Estimated by a model fitted to DFT

Q: What does surrogate r²SCAN+rVV10 give for Pm-3m NbRh3(110) on Fd-3m LaRu2(110)?
A: The work of separation (WoS) is 4.7 J/m^2.

Q: What does surrogate r²SCAN+rVV10 give for trigonal MgBe$_{2}$N$_{2}$(0001) deposited on rhombohedral CaPtF$_{6}$(01$\bar{1}$2)?
A: The work of separation (WoS) is 0.9 J/m^2.

Task: estimate the surrogate r²SCAN+rVV10 result for defect chalcopyrite ZnAl$_{2}$Te$_{4}$(100) deposited on chalcopyrite CuAlTe$_{2}$(001).
Answer: work of separation (WoS) 1.4 J/m^2

Q: What does surrogate r²SCAN+rVV10 give for anti-ThCr2Si2-type Gd$_{2}$BiO$_{2}$(101) deposited on cubic Xe(111) (remark: this method failed a lab check: work of separation)?
A: The work of separation (WoS) is 0.2 J/m^2.